Predictions of a model fitted to DFT for known or invented materials (not first-principles results).

crystal & space group & functional & ionization potential [eV] \\
\hline
ScCdFe$_{3}$Cu$_{2}$O$_{8}$(132) surface & P-1, #2 & ML-r²SCAN+U & 4.97 \\